ML-r2SCAN+rVV10 predicts that In(101) on monoclinic MoO$_{2}$(100), fit 2 has a contact potential difference (CPD) of -0.31 eV.
ML-r2SCAN+rVV10 predicts that BiTi$_{8}$O$_{7}$(010) on ZrPtGe(100) has a contact potential difference (CPD) of -0.21 eV.